Estimated by a model fitted to DFT

crystalline InGaZnO4, with Ga and Zn ordered in rows, Ga_Zn-Na_Zn pair by surrogate HSE06 => association energy for Ga_Zn(+1) + Na_Zn(0) → Ga_Zn–Na_Zn(+1) 0.14 eV
SiGe, ordered as zinc blende (the real alloy is random), interstitial C next to interstitial Cu by ML-HSE06 => binding energy (positive if they attract) (C_i(0) + Cu_i(+1) → C_i–Cu_i(+1)) 0.75 eV
C, S_i^+2, diamond-cubic by surrogate r2SCAN => migration barrier 2.47 eV
HfZrO4 (space group Pc), Li_Hf-Cu_i complex, an ordered alloy by estimated HSE06 (remark: shallow levels aren't counted) => (-1/-2) level measured from the valence band maximum 3.21 eV
bulk 2H-MoS2, interstitial carbon beside substitutional calcium on the molybdenum sublattice by surrogate HSE06 => energy lowering upon pairing, Ca_Mo(-1) + C_i(+1) → Ca_Mo–C_i(0) 2.29 eV
tetragonal SrTiO3 (space group I4/mcm), Ge on the Sr sublattice next to Al at a site normally held by Sr by estimated HSE06 (remark: shallow levels aren't counted) => transition level below conduction band (+1/-1) 0.08 eV
Sc2O3 (space group Ia-3), interstitial Ta diffusion, bixbyite, charge +5 by ML-r2SCAN => hopping barrier for long-range diffusion 2.33 eV
zinc-blende AlAs (space group F-43m), Ta_Al substitution next to substitutional zinc on the aluminum sublattice by ML-estimated HSE06 (remark: shallow levels aren't counted) => position of the +1/0 level above the VBM 1.22 eV
β-Ga2O3, +2 state of Si on interstitial sites by ML-predicted r2SCAN => energy barrier for diffusion (excluding formation) 0.97 eV
α-Al2O3, single Al vacancy and the Br_O substitutional defect side by side by ML-estimated HSE06 (remark: shallow levels aren't counted) => ε(-1/-2) − E_V 2.24 eV
alpha-quartz GeO2, C_O-N_O complex by surrogate HSE06 (remark: shallow levels aren't counted) => transition level below conduction band (0/-1) 1.16 eV
wurtzite GaN, nearest-neighbor pair of a K interstitial and Sn replacing a Ga atom by surrogate HSE06 => neutral complex dissociation energy -0.23 eV
zinc-blende InP, nearest-neighbor pair of a Cr_i interstitial and Sc replacing an In atom by surrogate HSE06 (remark: shallow levels aren't counted) => +2/+1 transition level relative to the CBM (downward) 0.92 eV
2H-WSe2 (space group P63/mmc), Ti_W-Cu_i pair by ML-estimated HSE06 => binding energy at E_F = the valence band's top 0.42 eV
LaAlO3 (space group R-3c), Co_i^+2, rhombohedral by ML-predicted r2SCAN => migration barrier 2.37 eV
TiN (space group Fm-3m), Re hopping via vacancies, rock-salt, on N's site, paired with a vacancy of N by ML-estimated r2SCAN => hopping barrier for long-range diffusion 3.83 eV
zinc-blende GaP (space group F-43m), C on P's site next to La on Ga's site by ML-predicted HSE06 => complex binding energy, C_P(-1) + La_Ga(0) → C_P–La_Ga(-1) 0.27 eV
wurtzite AlN (space group P63mc), Mn on Al's site next to interstitial Co by ML-predicted HSE06 => binding energy associated with Mn_Al(0) + Co_i(+2) → Mn_Al–Co_i(+2) 0.72 eV
orthorhombic Si2N2O, Mg on the Si sublattice adjacent to the Ni interstitial by surrogate HSE06 (remark: shallow levels aren't counted) => thermodynamic charge transition level (-1/-2) from the valence band 4.36 eV
GaAs (space group F-43m), interstitial Hf diffusion, zinc-blende, charge +3 by estimated r2SCAN => long-range migration barrier 1.84 eV
zircon-type HfSiO4, Ga on the Si sublattice paired with O on the Hf sublattice at nearest-neighbour distance by ML-estimated HSE06 => stabilization energy of the pair in Ga_Si(-1) + O_Hf(-2) → Ga_Si–O_Hf(-3) 0.11 eV
BeO (space group P63mc), N atom at an interstitial site with charge +3, wurtzite by surrogate HSE06 => kinetic barrier to long-range diffusion 2.27 eV
diamond-cubic Ge, zinc in place of one germanium atom beside chlorine substituting for germanium by ML-HSE06 => binding energy (positive if they attract) (Fermi level at the valence band's top) 2.33 eV
zircon-type ZrSiO4, nearest-neighbor pair of Li at a Zr site and B on the Si site by estimated HSE06 (remark: shallow levels aren't counted) => transition level above valence band (0/-1) 1.01 eV